Values estimated by a neural network for materials that may not exist (not first-principles results)

| crystal | symmetry | theory | bulk elastic modulus [GPa] |
|---|---|---|---|
| AlCuAgPd4Pt5 | P4mm | ML-DFT-r2SCAN | 206 |